Surrogate-model predictions for real and hypothetical materials:

Q: What does ML-DFT (r2SCAN) give for a largely disordered AgPb/a-ZrO2 gate stack, interfacial oxygen 2 nm⁻² (remark: a learned potential made the glass; this method failed a lab check)?
A: The effective work function is 4.5 eV.

Task: estimate the ML-DFT (r2SCAN) result for a crystalline Ta3Hf/a-Al2O3 gate stack (remark: a learned potential made the glass; this method failed a lab check).
Answer: effective work function 3.8 eV

Q: What does ML-DFT (r2SCAN) give for In3V on amorphous HfO2 with 7 O/nm² between them (remark: a learned potential made the glass; this method failed a lab check)?
A: The effective work function is 4.5 eV.

Q: What does ML-DFT (r2SCAN) give for a largely disordered Ru3Os/a-Al2O3 gate stack (remark: a learned potential made the glass; this method failed a lab check)?
A: The effective work function is 4.7 eV.